Q: What does ML-r2SCAN with HSE06 band edges give for MoIr3/AlGaAs2(001) (remark: this method failed a lab check)?
A: The n-type Schottky barrier height is 0.9 eV.

Task: estimate the ML-r2SCAN with HSE06 band edges result for TiH2 on ZnS(001) (remark: this method failed a lab check).
Answer: n-type Schottky barrier height 1.0 eV

Q: What does ML-r2SCAN with HSE06 band edges give for Ti2Cu3/4H-SiC(000-1) (remark: this method failed a lab check)?
A: The n-type Schottky barrier height is 1.2 eV.

Q: What does ML-r2SCAN with HSE06 band edges give for PdSb2/InGaP2(001) (remark: this method failed a lab check)?
A: The n-type Schottky barrier height is 1.1 eV.

Q: What does ML-r2SCAN with HSE06 band edges give for CuSe2/InAlAs2(110) (remark: this method failed a lab check)?
A: The n-type Schottky barrier height is 0.7 eV.

Q: What does ML-r2SCAN with HSE06 band edges give for VNi3/AlGaN2(0001) (remark: this method failed a lab check)?
A: The n-type Schottky barrier height is 1.6 eV.

Q: What does ML-r2SCAN with HSE06 band edges give for FeB4/CdS(0001) (remark: this method failed a lab check)?
A: The n-type Schottky barrier height is 0.0 eV.

Q: What does ML-r2SCAN with HSE06 band edges give for LaZn/In2AsP(110) (remark: this method failed a lab check)?
A: The n-type Schottky barrier height is -0.2 eV.

Q: What does ML-r2SCAN with HSE06 band edges give for Zr3Ir on 3C-SiC(001) (remark: this method failed a lab check)?
A: The n-type Schottky barrier height is 0.3 eV.

Q: What does ML-r2SCAN with HSE06 band edges give for In/diamond(110) (remark: this method failed a lab check)?
A: The n-type Schottky barrier height is 4.1 eV.

Q: What does ML-r2SCAN with HSE06 band edges give for Sc2Pt on CdS(10-10) (remark: this method failed a lab check)?
A: The n-type Schottky barrier height is -0.1 eV.

Task: estimate the ML-r2SCAN with HSE06 band edges result for Ti3Pt/Ga2AsSb(001) (remark: this method failed a lab check).
Answer: n-type Schottky barrier height 0.1 eV

Task: estimate the ML-r2SCAN with HSE06 band edges result for TaRh3 on AlGaAs2(001) (remark: this method failed a lab check).
Answer: n-type Schottky barrier height 0.9 eV

Q: What does ML-r2SCAN with HSE06 band edges give for TiNi2Ga on F-terminated diamond(001) (remark: this method failed a lab check)?
A: The n-type Schottky barrier height is 0.8 eV.

Task: estimate the ML-r2SCAN with HSE06 band edges result for Zr2Pd on InAlAs2(001) (remark: this method failed a lab check).
Answer: n-type Schottky barrier height 0.4 eV

Task: estimate the ML-r2SCAN with HSE06 band edges result for HfW2 on Si(111) (remark: this method failed a lab check).
Answer: n-type Schottky barrier height 0.3 eV